ML-DFT-r2SCAN gives Y₁₁Ga₇Pt₆ (#66) a C44 of 43.8 GPa.